Estimates, from a fitted model

# ML-estimated lattice thermal conductivity [W/(m K)]; ML-estimated heat of formation [eV/atom]; ML-estimated thermal conductivity [W/(m K)]
Ga1 Mg1 Ni1: 3.5, -0.35, 40
R-3m K3.8Rb0.2HgAs2: 0.63, -0.51, 1.0
Ta0.7938Mo0.0162RbSb: 1.1, -0.32, 1.3
As12 Fe4 K1: 4.2, -0.25, 3.3
As2 Ca2 Hg1: 0.9, -0.92, 1.2
Ag1 S2 Sc1: 1.4, -1.43, 1.4